These notes report only estimates from a machine-learned model of what the named methods would give, not calculations or measurements. Some random noise has been added.

The surrogate HSE06 hybrid DFT number for the complex binding energy for neutral defects (positive means attraction) of a pair made of a Li interstitial defect and a Sc interstitial defect (Li_i–Sc_i) in diamond cubic silicon is 0.9 eV.
Surrogate HSE06 hybrid DFT stepwise interstitial binding energy for the Na_i defect trapped by a vacancy decorated with four Bi on adjacent substitutional sites in diamond cubic Si (remark: all defects neutral): 1.0 eV.
Based on surrogate HSE06 hybrid DFT, the pairing energy for neutral pair from neutral constituents (energy released on pairing) for the Al–Li complex (Al_i–Li_Si) in Si is estimated at about 4.7 eV.
At the surrogate HSE06 hybrid DFT level, the binding energy (positive if they attract) (between neutral defects) for the complex formed by substitutional Ba and substitutional vanadium in germanium (Ge) is 2.1 eV.
Within the surrogate HSE06 hybrid DFT approximation, the attachment energy (one extra neutral interstitial joining a neutral cluster, positive if bound) for the defect in Si made by adding the Sc interstitial to the Ge3V complex takes the value 3.2 eV.
The surrogate HSE06 hybrid DFT prediction for the binding energy (positive if they attract) (between neutral defects) of the complex formed by Ba on the Ge site and Ni on the Ge site in zinc-blende SiGe (F-43m, an ordered alloy) is 1.04 eV.
Here the interstitial binding energy (relative to the existing neutral cluster and a distant neutral interstitial, positive if bound) for the defect in diamond-cubic Ge (Fd-3m) made by adding an interstitial Pt atom to a cluster of two Sn substituted next to a vacancy is given by surrogate HSE06 hybrid DFT as 3.35 eV.
Surrogate HSE06 hybrid DFT vacancy-dopant cluster binding energy (amount by which the neutral cluster lies below all its isolated neutral parts) for the dopant-decorated vacancy BeCV in α-germanium: about 0.75 eV.
Here the E_bind (isolated defects minus complex) for neutral defects for the Pt–Nb complex (Pt_{i}–Nb_{i}) in α-germanium is given by surrogate HSE06 hybrid DFT as 1.23 eV.
Surrogate HSE06 hybrid DFT predicts the binding energy of the complex (neutral defects, positive means attraction) for a substitutional Co dopant neighboring a substitutional Pd dopant in α-germanium to be -0.05 eV.
We report the surrogate HSE06 hybrid DFT complex binding energy for neutral defects (energy cost of separating the pair) for a defect pair of a missing silicon atom and bromine incorporated on the silicon sublattice in zinc-blende SiGe (chemically ordered alloy) as about 2.9 eV.
As for La on Si's site next to Ru on Ge's site in zinc-blende SiGe (F-43m, an ordered alloy), the binding energy (positive if they attract) (between neutral defects) with surrogate HSE06 hybrid DFT comes out at about 1.8 eV.
With surrogate HSE06 hybrid DFT, the binding energy (positive if they attract) (between neutral defects) for the Fe_Ge–Co_Ge center in diamond-cubic germanium is 0.45 eV.
Using surrogate HSE06 hybrid DFT, we find that the binding energy (positive if they attract) (between neutral defects) for Cu on a lattice site complexed with the Ni interstitial in diamond cubic silicon (No. 227) is about 1.5 eV.
The stepwise interstitial binding energy obtained with surrogate HSE06 hybrid DFT for interstitial Ag bound to a vacant site bordered by one Te in substitutional positions in Si-I (remark: all defects neutral) is 4.10 eV.
Surrogate HSE06 hybrid DFT | the Pd–Cl complex (Pd_i–Cl_i) in diamond cubic elemental silicon (Fd-3m) | complex binding energy (neutral defects, energy cost of separating the pair) | about 0.3 eV
What does surrogate HSE06 hybrid DFT give for the Eb for neutral pair from neutral constituents (positive means attraction) of a carbon–indium defect pair (Cᵢ–In_Ge) in α-Ge? 1.4 eV.
